Surrogate-model predictions

ML-predicted HSE06 hybrid DFT predicts that the F-Cl pair (F_i–Cl_S) in molybdenite (MoS2) [P6_3/mmc] (remark: shallow levels aren't counted) has a transition level above valence band (0/-1) of 1.36 eV. ML-estimated HSE06 hybrid DFT gives the H-F pair (H_i–F_i) in HfZrO4 [Pc] (long-range-ordered alloy) a binding energy (positive if they attract) (F_i(-1) + H_i(+1) → F_i–H_i(0)) of 0.51 eV.